Neural-network predictions for real and hypothetical materials (not calculations):

Calculations on La12CoIrPtF (#148) with ML-DFT (r2SCAN) yield an incompressibility of 31.3 GPa.